Estimated by a model fitted to DFT

ML-predicted r²SCAN+rVV10 run on YGe3(001)/Cu3Al(001) interface finished: work of separation = 2.19 J/m²
ML-predicted r²SCAN+rVV10 run on YB12(111)/NbAu2(10-10) interface finished: work of separation = 6 J/m²